Values estimated by a neural network:

1. Y₄PdPS₂ [P2/m]: ML-r2SCAN ε″ (interband, 2 eV) 5.69
2. Na2TlSbCl6 [R3]: ML-r2SCAN shifted to the HSE06 gap + spin-orbit coupling direct absorption onset at α = 10 μm⁻¹ 3.81 eV
3. CaLa5Se6 [C2/m]: ML-r2SCAN+rVV10 wavelength at the reflectance minimum 446 nm
4. SmSc₃AlB₇Au₂ [Amm2]: ML-r2SCAN+rVV10 V/N 12.5 Å3/atom
5. V₃Ga₂Fe₄P₃O₂₄ [R3]: ML-r2SCAN elastic anisotropy (universal index) 0.220
6. Hg(SbF₆)Cl [P1]: ML-r2SCAN + spin-orbit coupling spin splitting of the conduction band 0.0 meV
7. gallium antimonate [C2/c]: ML-r2SCAN+U predicted volumetric deformation potential of the energy gap -7.33 eV
8. Sr3CaGa8 [P-3m1]: ML-r2SCAN quasi-static Q_LSPR (−ε_1/ε_2) at 633 nm 0.40
9. MgAl₂Se₄ (magnesium aluminum selenide) [I-4]: ML-HSE06 predicted SOC-corrected minimum direct gap 3.68 eV
10. La-Pd-Ga compound La₂PdGa₇ [P4mm]: ML-r2SCAN volumetric mass density 7.20 g cm⁻³
11. NiMnGe [Pnma]: ML-r2SCAN ε″ (interband, 1.5 eV) 25.0
12. Ti₅BiPtN₂ (titanium bismuth platinum nitride) [I4₁/amd]: ML-r2SCAN elastic anisotropy (universal index) 0.39